Estimates from a network trained on simulations.

ML-r2SCAN with HSE06 band edges run on Li2SiTe3 (Cc, no. 9), tellurium monovacancy (remark: further charges may be stable) finished: trap level E_t − E_v (0/-1) = 1.9 eV
ML-r2SCAN+rVV10 with HSE06 band edges run on I4/mcm Mo5Ge3(100) on Fm-3m GeTe(100) (remark: this method failed a lab check) finished: E_c − E_F at the interface = 0.4 eV
ML-r2SCAN+rVV10 run on NiAl(110) coating on PtSi(210) (remark: this method failed a lab check) finished: interfacial cleavage energy = 2.5 J/m^2
ML-HSE06 run on Cr4O2SeS (Pm) finished: estimated band-gap energy = 1.8 eV
ML-r2SCAN run on As6CoRu (C2/m, no. 12) finished: electron-phonon resistivity at 300 K = 106 micro-ohm cm
ML-r2SCAN run on TiN (P63/mmc), neutral N vacancy, N-rich finished: formation energy E_f = 3.8 eV
ML-r2SCAN+rVV10 run on GeO2(100) [P4_2/mnm] deposited on CaWO4(001) [I4_1/a] (remark: this method failed a lab check) finished: work of separation (WoS) = 0.8 J/m^2
ML-r2SCAN+rVV10 run on amorphous N58W42 oxide (remark: a learned potential made the glass) finished: ρ = 4.7 g/cm^3